Q: What does ML-r2SCAN+rVV10 with HSE06 band edges give for 1L SnSe/AuIn₂(111) (remark: this method failed a lab check)?
A: The electron injection barrier is 0.65 eV.

Q: What does ML-r2SCAN+rVV10 with HSE06 band edges give for monolayer MoSi2N4 on Pb(100) (remark: this method failed a lab check)?
A: The electron injection barrier is 0.20 eV.

Q: What does ML-r2SCAN+rVV10 with HSE06 band edges give for 1L WSe₂/MoSi₂(110) (remark: this method failed a lab check)?
A: The electron injection barrier is 0.58 eV.

Q: What does ML-r2SCAN+rVV10 with HSE06 band edges give for monolayer HfSe2 on CoSi2(111) (remark: this method failed a lab check)?
A: The electron injection barrier is 0.29 eV.

Q: What does ML-r2SCAN+rVV10 with HSE06 band edges give for 1L BiOCl/Pt₃Sn(111) (remark: this method failed a lab check)?
A: The electron injection barrier is 0.28 eV.

Q: What does ML-r2SCAN+rVV10 with HSE06 band edges give for 1L arsenene/Ru(0001) (remark: this method failed a lab check)?
A: The electron injection barrier is 0.86 eV.

Q: What does ML-r2SCAN+rVV10 with HSE06 band edges give for 1L h-BN/In(101) (remark: this method failed a lab check)?
A: The electron injection barrier is 2.52 eV.

Task: estimate the ML-r2SCAN+rVV10 with HSE06 band edges result for 1L PtTe₂/IrTe₂ (remark: this method failed a lab check).
Answer: electron injection barrier 0.74 eV

Q: What does ML-r2SCAN+rVV10 with HSE06 band edges give for 1L MoTe₂/PtTe₂ (remark: this method failed a lab check)?
A: The electron injection barrier is 0.62 eV.

Task: estimate the ML-r2SCAN+rVV10 with HSE06 band edges result for 1L GaTe/Pd(111) (remark: this method failed a lab check).
Answer: electron injection barrier 0.97 eV

Task: estimate the ML-r2SCAN+rVV10 with HSE06 band edges result for 1L MoSe₂/HfN(100) (remark: this method failed a lab check).
Answer: electron injection barrier 0.45 eV

Q: What does ML-r2SCAN+rVV10 with HSE06 band edges give for 1L BiOCl/PtTe (remark: this method failed a lab check)?
A: The electron injection barrier is 0.15 eV.

Q: What does ML-r2SCAN+rVV10 with HSE06 band edges give for monolayer HfSe2 on Tl(10-10) (remark: this method failed a lab check)?
A: The electron injection barrier is 0.18 eV.

Task: estimate the ML-r2SCAN+rVV10 with HSE06 band edges result for monolayer ZrS3 on PdBi2 (remark: this method failed a lab check).
Answer: electron injection barrier 0.06 eV

Task: estimate the ML-r2SCAN+rVV10 with HSE06 band edges result for 1L ZrSe₂/In(101) (remark: this method failed a lab check).
Answer: electron injection barrier 0.21 eV

Q: What does ML-r2SCAN+rVV10 with HSE06 band edges give for 1L ZrNCl/HfSiS (remark: this method failed a lab check)?
A: The electron injection barrier is 0.30 eV.

Task: estimate the ML-r2SCAN+rVV10 with HSE06 band edges result for monolayer HfSe2 on NbSe2 (remark: this method failed a lab check).
Answer: electron injection barrier 0.88 eV

Q: What does ML-r2SCAN+rVV10 with HSE06 band edges give for 1L GeS/PtTe₂ (remark: this method failed a lab check)?
A: The electron injection barrier is 1.18 eV.

Task: estimate the ML-r2SCAN+rVV10 with HSE06 band edges result for 1L WSe₂/VN(100) (remark: this method failed a lab check).
Answer: electron injection barrier 0.43 eV

Task: estimate the ML-r2SCAN+rVV10 with HSE06 band edges result for 1L SnO/NiTe₂ (remark: this method failed a lab check).
Answer: electron injection barrier 2.08 eV

Task: estimate the ML-r2SCAN+rVV10 with HSE06 band edges result for 1L α-In₂Se₃ (octahedral In down)/TiC(100) (remark: this method failed a lab check).
Answer: electron injection barrier -0.37 eV

Task: estimate the ML-r2SCAN+rVV10 with HSE06 band edges result for 1L MoS₂/Fe(110) (remark: this method failed a lab check).
Answer: electron injection barrier 0.76 eV

Q: What does ML-r2SCAN+rVV10 with HSE06 band edges give for monolayer ZrNCl on NiSi2(110) (remark: this method failed a lab check)?
A: The electron injection barrier is 0.27 eV.

Q: What does ML-r2SCAN+rVV10 with HSE06 band edges give for 1L antimonene/Au(100) (remark: this method failed a lab check)?
A: The electron injection barrier is 0.79 eV.